These calculated values have been blurred a little, so none is exact

monoclinic ZrO2 (space group P21/c), first-neighbour pair formed by Nb occupying one Zr site and an interstitial H atom
functional: approximate HSE06
-1/-2 level relative to the VBM: 4.72 eV

monoclinic HfO2, Lu_Hf-S_O complex
functional: approximate HSE06
remark: the host may rearrange around Lu_Hf–S_O(+5); Lu_Hf–S_O(+5) may not be converged; a level of Lu_Hf–S_O may be missing
transition level for +5/+3 relative to the VBM: 0.72 eV